We used a machine-learned model to estimate what the named method would give for every value below; these are not calculations or measurements. Some random noise has been added.

With the ML-HSE06 hybrid DFT functional, the trap binding energy (last interstitial only, all species neutral, positive if trapped) for one F atom in an interstitial position added to the CV complex in Si (silicon) works out to 3.2 eV.
Within ML-HSE06 hybrid DFT, the binding energy Eb (neutral defects, positive if bound) for substitutional ruthenium complexed with substitutional cadmium (Ru(Ge)–Cd(Ge)) in diamond-cubic Ge (Fd3̄m, #227) comes to 0.4 eV.
What does ML-HSE06 hybrid DFT give for the complex binding energy for neutral pair from neutral constituents (> 0 is attractive) of interstitial Cu next to interstitial vanadium in diamond-cubic Ge (Fd-3m)? 0.9 eV.
Applied to a cluster of one S and two Ga substituted next to a vacancy in Si, ML-HSE06 hybrid DFT gives the overall cluster binding energy (all species neutral, positive when more stable than the fully separated parts) as 5.73 eV.
Turning to the defect in diamond cubic Si made by adding an interstitial Ru atom to the dopant-decorated vacancy Ge4V, the ML-HSE06 hybrid DFT trap binding energy (last interstitial only, all species neutral, positive if trapped) amounts to 3.4 eV.
Entry for interstitial O next to interstitial Pd in zinc-blende SiGe (F-43m, an ordered alloy): ML-HSE06 hybrid DFT binding energy (positive if they attract) (between neutral defects) = 0.8 eV.
Note on the chlorine-boron pair (Cl(Ge)–B(i)) in diamond-cubic Ge (Fd-3m, No. 227): binding energy (positive if they attract) (between neutral defects) with ML-HSE06 hybrid DFT is about 3.3 eV.
With ML-HSE06 hybrid DFT, the neutral-interstitial binding energy for the defect in diamond cubic Si made by adding a single W interstitial to a cluster of three Al substituted next to a vacancy is 2.81 eV.
For O at an interstitial site added to a vacancy decorated with two Te on adjacent substitutional sites in diamond-cubic Ge (Fd-3m), we find the ML-HSE06 hybrid DFT trapping energy (energy released when the neutral cluster binds one more neutral interstitial) to be 1.8 eV.
Modelling B on Si's site next to interstitial Zr in zinc-blende SiGe (F-43m, an ordered alloy) with ML-HSE06 hybrid DFT, one finds that the binding energy (> 0 is attractive) for neutral defects is 1.8 eV.
Going by ML-HSE06 hybrid DFT, the interstitial binding energy (relative to the existing neutral cluster and a distant neutral interstitial, positive if bound) for a cluster of two Ga substituted next to a vacancy in α-germanium after capturing a single Pt interstitial should be about 3.6 eV.
Next is the complex formed by a Co interstitial and a Nb interstitial in α-germanium, where ML-HSE06 hybrid DFT puts the binding energy (neutral defects, isolated defects minus complex) at 1.6 eV.
